Values estimated by a neural network for known or invented materials (not first-principles results).

ML-r²SCAN+rVV10 run on amorphous 53Ta2O5·28In2O3·19Ga2O3 (remark: a learned potential made the glass) finished: energy of formation from the elements = -2.6 eV per atom
ML-r²SCAN+rVV10 run on a-Si32P24Se44 (remark: a learned potential made the glass) finished: energy of formation from the elements = -0.2 eV per atom
ML-DFT (r2SCAN) run on amorphous W55Hf20Y11Si14 (remark: a learned potential made the glass) finished: energy of formation from the elements = 0.1 eV per atom
ML-DFT (r2SCAN) run on amorphous P31B28Ni20Fe21 (remark: a learned potential made the glass) finished: energy of formation from the elements = -0.1 eV per atom